Predictions of a model fitted to DFT (not first-principles results)

| Crystal | Symmetry | Functional | me* [m0] |
|---|---|---|---|
| yttrium metaborate | P21 | ML-r²SCAN | 3.2 |
| H2BOF3·H2O | P21/c | ML-r2SCAN+rVV10 | 0.60 |
| CaMg2(RuO4)2·4H2O | Pc | ML-r²SCAN | 12.0 |
| InHf2TaO8 | I-42m | ML-r²SCAN | 1.03 |
| C25H24AgF8O3P | P1 | ML-r2SCAN+rVV10 | 6.3 |
| CrNpO4 | Cmmm | ML-r2SCAN+U | 3.1 |
| Lu2IClO2 | I-42d | ML-r2SCAN+rVV10 | 1.02 |
| H4C5N3 | C2 | ML-r2SCAN+rVV10 | 4.1 |
| Lu2Pt2O7 | P2 | ML-r2SCAN+U | 2.20 |
| Ca3P2S8 | P-3m1 | ML-r²SCAN | 0.59 |
| MgV2F12 | P-3 | ML-r2SCAN+U | 24.7 |
| Mg6Be2Zn5Te13 | Cc | ML-HSE06 + spin-orbit coupling | 0.241 |
| Cs4Rb3Na2U3F24 | P21 | ML-r2SCAN+U | 48 |
| MgSrSc2O6 | P-6m2 | ML-r2SCAN+U | 1.47 |
| C16H11Cl2NOS | P-1 | ML-r2SCAN+rVV10 | 6.7 |
| Sr2CaLa4Si3Bi2O18 | R3 | ML-r²SCAN | 2.14 |
| Na2UZrN4 | P2/m | ML-r²SCAN | 2.8 |
| N26H22Ag2F14O4S2 | P-1 | ML-r2SCAN+rVV10 | 5.5 |
| GaAlS3 | P321 | ML-r2SCAN+rVV10 | 0.54 |
| CsCe3BeTl3I15 | Pbcn | ML-r2SCAN+rVV10 | 36 |
| Na2Ba2NpO6 | C2/m | ML-r²SCAN | 17.3 |
| calcium triphosphide | C2/m | ML-HSE06 with spin-orbit coupling where it matters, over all directions | 0.38 |
| Ca2TiIr2O8 | C2/m | ML-r²SCAN | 5.1 |
| Tl2AgAlF6 | Fm-3m | ML-r²SCAN | 0.57 |